Estimates, from a fitted model

compound | ML-estimated highest optical phonon frequency [meV]
BaF1.6H0.4 | 70.4
Sn2GeS4 | 49.4
Nb2MnCaNi2O9 (space group P-3m1, trigonal) | 100
LaRe3H6O15 | 263
Br0.95Cl0.05 | 44.1
HfK3I6 (space group P2_1/c, monoclinic) | 21.1
BiMnK2F7 (space group Imma, orthorhombic) | 62.0
MnDy2Te4 (space group Fd-3m, cubic) | 22.4